Formula & Symmetry & Theory & Result \\
\hline
Zn$_{2}$CrO$_{5}$ & C2/m & ML-HSE06 hybrid DFT & electronic dielectric constant 3.82 \\
LaSr$_{2}$H$_{7}$ & P4$_{1}$2$_{1}$2 & ML-r2SCAN meta-GGA & m$_{h}$ 1.27 m₀ \\
Ag$_{2}$BeGeTe$_{4}$ (103) & I$\bar{4}$ & ML-r2SCAN meta-GGA & surface energy per unit area 0.37 J m-2 \\
Pb dissolved in Ru at 750 K & - & ML-r2SCAN meta-GGA & Gibbs energy of GB segregation -1.00 eV \\